# Surrogate-model predictions (not calculations)

ML-r2SCAN+rVV10 predicts that Im-3m potassium (100) deposited on P6_3mc zinc sulfide (0001)A [4H polytype] (remark: this method failed a lab check) has a work of separation per unit area of 0.94 J/m2.
ML-r2SCAN+rVV10 gives P4/nmm calcium hydride chloride (001) deposited on Pm-3m strontium titanate (110) (remark: this method failed a lab check) a work of separation per unit area of 0.51 J/m2.
ML-r2SCAN+rVV10 predicts that P6_3/mmc trititanium aluminide (0001) deposited on F-43m beryllium sulfide (110) (remark: this method failed a lab check) has a work of separation per unit area of 1.84 J/m2.
ML-r2SCAN+rVV10 predicts that I4mm PZT 50/50 (100) [perovskite (110)] deposited on Pnma calcium titanate (001) (remark: this method failed a lab check) has a work of separation per unit area of 2.76 J/m2.
ML-r2SCAN+rVV10 predicts that Fm-3m NbC(100) on Pnnm CaCl2(010) (remark: this method failed a lab check) has a work of separation per unit area of 0.45 J/m2.
ML-r2SCAN+rVV10 gives Pnma HfSi(210) on P-3m1 SrZn2P2(0001) (remark: this method failed a lab check) a work of separation per unit area of 1.44 J/m2.
ML-r2SCAN+rVV10 gives P-3m1 lanthanum oxide (0001) deposited on C2/c yttrium niobate (22-1) (remark: this method failed a lab check) a work of separation per unit area of 1.97 J/m2.
ML-r2SCAN+rVV10 predicts that Fm-3m platinum (111) deposited on P4/mmm BaNb4O6 (001) (remark: this method failed a lab check) has a work of separation per unit area of 2.16 J/m2.
ML-r2SCAN+rVV10 gives Pnma dicobalt silicide (001) deposited on Fm-3m barium sulfide (100) (remark: this method failed a lab check) a work of separation per unit area of 1.11 J/m2.
ML-r2SCAN+rVV10 gives Im-3m niobium (100) deposited on P6_3mc cadmium sulfide (0001)A (remark: this method failed a lab check) a work of separation per unit area of 2.61 J/m2.
ML-r2SCAN+rVV10 predicts that R-3m bismuth (0001) deposited on R-3m thallium bismuth sulfide (0001) (remark: this method failed a lab check) has a work of separation per unit area of 0.32 J/m2.
ML-r2SCAN+rVV10 gives Pnma platinum silicide (100) deposited on P3_221 silica (10-11), fit 2 (remark: this method failed a lab check) a work of separation per unit area of 2.28 J/m2.
ML-r2SCAN+rVV10 gives P63mc MoN(11-20) on Pnma Pd3B(010) (remark: this method failed a lab check) a work of separation per unit area of 3.10 J/m2.
ML-r2SCAN+rVV10 predicts that R-3m Bi3Se4 (0001) deposited on Im-3m niobium (111) (remark: this method failed a lab check) has a work of separation per unit area of 3.24 J/m2.
ML-r2SCAN+rVV10 predicts that R3c bismuth ferrite (11-20) deposited on I-42d silver aluminum telluride (110) (remark: this method failed a lab check) has a work of separation per unit area of 1.29 J/m2.
ML-r2SCAN+rVV10 predicts that Fm-3m platinum (100) deposited on R-3m NaScS2 (10-14) (remark: this method failed a lab check) has a work of separation per unit area of 1.89 J/m2.